Estimates, from a fitted model

For each compound: ML-estimated band gap E_g [eV]; ML-estimated enthalpy of formation [eV atom⁻¹]
Rb6MgBr8: 6.1, -2.01
CsYS2: 3.9, -2.17
YbSr2SbO6: 3.5, -3.03
Ba4InAgO6: 3.0, -2.38
CsPdAgF5: 1.8, -1.82
K2TiCu2Se4: 1.7, -1.04
BaHgSiSe4 (space group Ama2, no. 40): 2.7, -1.06
BaYb1.9Er0.1Si3O10 (space group P2_1/m, no. 11): 4.1, -3.47
Na2MgGeS2.83Se1.17: 3.2, -1.15
Si0.98C0.02: 1.0, -0.03
Nd3DyS6: 2.3, -2.36
RuSi0.37Ge0.63: 0.21, -0.47
In2TeS2: 2.0, -0.64
LiZnC0.9Se0.1: 1.7, -0.16
S3Sb2O14: 4.5, -1.44
Zr0.9Mn0.1O2: 3.6, -3.60